Mg2GaPt3 [P-4m2]
functional: ML-r2SCAN
formation energy: -0.81 eV per atom

Cs2HgGeO4 [C2]
functional: ML-r2SCAN+rVV10
formation energy: -1.56 eV per atom